# Learned estimates of DFT results for possibly hypothetical materials (not first-principles results)

We ran ML-r²SCAN with HSE06 band edges on interstitial N in C6H8N4S (space group C2/c) (in the growth that favours it most) (remark: further charges may be stable) and found that its formation energy with Fermi level in mid gap is 2.85 eV. When the cubic KF(100)/rhombohedral Ga₂O₃(011̄2) interface is calculated with ML-r²SCAN+rVV10 (remark: this method failed a lab check), the work of separation is 0.80 J/m². When a Pb(111) contact to MoSi₂N₄ monolayer is calculated with ML-r²SCAN+rVV10, the unrelaxed work of separation is 0.32 J/m². We ran ML-r²SCAN+U on Mn₃Al₂Cu₃O₆ (space group Cm, #8) and found that its formation energy is -1.91 eV per atom. We ran ML-r²SCAN on crystalline Lu₃AlN₄ in contact with a-ZrO₂ (remark: a learned potential made the glass; this method failed a lab check) and found that its effective work function is 3.77 eV. We ran ML-r²SCAN on the (331) surface of Ge7Rh (space group Fm-3m) and found that its surface energy is 0.82 J/m². We ran ML-r²SCAN+rVV10 with HSE06 band edges on I-42d AgGaS2(101) on Cmc21 BaZnF4(010), fit 2 and found that its valence offset (film less substrate) is 3.59 eV. When K₃Rb₃MgNbTlBr₁₄ (space group P1̄, #2) is calculated with ML-r²SCAN, the mean lattice thermal conductivity with one isotope of each element at 300 K by the Boltzmann equation in r2SCAN is 0.244 W/(m K).